Learned estimates of DFT results for known or invented materials (not calculations).

We ran ML-r²SCAN+U+rVV10 on NaCo2Mo2O10H3 in C2/m and found that its predicted energy gap is 3.04 eV.